Surrogate-model predictions

estimated HSE06 gives the Nb_Ga–C_i pair in wurtzite GaN an E_bind (> 0 is attractive) for Nb_Ga (q = +2) + C_i (q = +1) → (Nb_Ga–C_i) (q = +3) of -0.76 eV.

ML-HSE06 predicts that the Ge_Si–Pd_Si pair in diamond cubic Si in Fd-3m has an E_bind (> 0 is attractive) for Ge_Si (q = 0) + Pd_Si (q = 0) → (Ge_Si–Pd_Si) (q = 0) of 0.1 eV.

ML-r²SCAN gives Pt migration by the interstitial mechanism in LaAlO3 in R-3c (rhombohedral, charge 0) a migration barrier of 1.47 eV.

estimated HSE06 predicts that Be on Hf's site next to interstitial N in monoclinic HfO2 in P21/c has an E_bind (> 0 is attractive) for Be_Hf (q = -2) + N_i (q = +2) → (Be_Hf–N_i) (q = 0) of 3.09 eV.

ML-estimated r²SCAN predicts that interstitial Sn diffusion in rhombohedral YOF in R-3m (neutral) has a migration barrier of 1.43 eV.

ML-predicted HSE06 gives the Zn_Al–O_i pair in w-AlN an E_bind (> 0 is attractive) for Fermi energy at the valence band edge of 0.54 eV.

ML-HSE06 gives Be on Al's site next to La on Al's site in alpha-Al2O3 in R-3c an E_bind (> 0 is attractive) for Be_Al (q = 0) + La_Al (q = 0) → (Be_Al–La_Al) (q = 0) of 0.95 eV.

estimated HSE06 predicts that Ba on Zr's site next to interstitial N in monoclinic ZrO2 in P21/c has an E_bind (> 0 is attractive) for Fermi energy at mid-gap of 1.12 eV.

surrogate HSE06 predicts that the Sc_Si–Zn_Si pair in beta-Si3N4 in P6_3/m has an E_bind (> 0 is attractive) for Sc_Si (q = -1) + Zn_Si (q = 0) → (Sc_Si–Zn_Si) (q = -1) of 0.48 eV.

estimated r²SCAN predicts that vacancy-mediated Li diffusion on the C sublattice in 3C-SiC in F-43m (+1 charge state) has a migration barrier of 4.42 eV.

ML-predicted HSE06 gives the Mn_i–N_i pair in rocksalt MgO an E_bind (> 0 is attractive) for Fermi energy at mid-gap of 1.83 eV.

surrogate HSE06 predicts that Ge on Ga's site next to Zn on Ga's site in beta-Ga2O3 in C2/m has an E_bind (> 0 is attractive) for Ge_Ga (q = +1) + Zn_Ga (q = 0) → (Ge_Ga–Zn_Ga) (q = +1) of 0.15 eV.

estimated r²SCAN predicts that W migration by the interstitial mechanism in InP in F-43m (zinc-blende, charge 0) has a migration barrier of 1.1 eV.

estimated HSE06 predicts that the As_Ga–La_Ga pair in zincblende GaAs in F-43m has an E_bind (> 0 is attractive) for As_Ga (q = 0) + La_Ga (q = 0) → (As_Ga–La_Ga) (q = 0) of 0.27 eV.

ML-HSE06 predicts that the Be_Ca–Hf_Ca pair in cubic CaF2 in Fm-3m (remark: shallow levels aren't counted) has a (−1/−2) charge transition level below the CBM of 0.4 eV.

surrogate HSE06 gives W migration by the interstitial mechanism in HfSiO4 in I41/amd (zircon-type, charge 0) a migration barrier of 1.18 eV.